Machine-learning estimates for materials that may not exist (not first-principles results)

Formula & Space group & System & Method & Remark & Result \\
\hline
beta-BiTaO₄ & - & - & ML-DFT-r2SCAN & - & CBM effective mass 1.38 mₑ \\
In₀.₄₃₇₅Ga₀.₅₆₂₅As₀.₆₂₅P₀.₃₇₅/In₀.₃₇₅Al₀.₅₆₂₅Ga₀.₀₆₂₅As interface (substrate: InP(001)) & - & - & ML-HSE06 + spin-orbit coupling & this method failed a lab check & VBO (first layer relative to the second layer) 0.20 eV \\
Ta2Si on GaSb(110) & - & - & ML-DFT-r2SCAN & - & interface energy per unit area 1.42 J/m2 \\
CdBeS2 & I-42d & (110) surface & an ML model of the study of adsorption in HSE06+D4 (starting from r²SCAN's structures) & - & energy change on oxygen adsorption using the HSE06 hybrid functional with Grimme's D4 dispersion 1.60 eV \\
HgIn (011̄2) on As₂Te₃ (201) & - & - & ML-r²SCAN+rVV10 with HSE06 band edges & this method failed a lab check & electron injection barrier 0.03 eV \\
Rb₂SrTi₂Te₆ & #139 & - & ML-DFT-r2SCAN & - & estimated VBM–CBM gap 0.00 eV \\
a-SiO₂/a-HfO₂ interface with TeO_x interlayer (Te dose 10.9×10¹⁴ cm⁻²) & - & - & ML-DFT-r2SCAN & a learned potential made the glass; this method failed a lab check; the HfO2 is largely crystalline & shift in threshold voltage -0.913 V \\
Sr₆Zr₃Se₄O₈ & #189 & - & ML-r²SCAN+U & - & enthalpy of formation -3.03 eV atom⁻¹ \\
TaNb₂MoCo₂ & #42 & - & ML-DFT-r2SCAN & - & bulk resistivity at room temperature 60 micro-ohm cm \\
Li₂CaSn₂Te₄ & #119 & - & ML-r²SCAN+rVV10 & - & enthalpy of formation -0.90 eV atom⁻¹ \\
Ga6Te3AsPS3 & R3m & - & ML-DFT-r2SCAN & - & estimated VBM–CBM gap 1.19 eV \\
amorphous As7Sb8Se77Si8 & - & - & ML-r²SCAN+D3 & a learned potential made the glass & energy of formation per atom -0.08 eV atom⁻¹ \\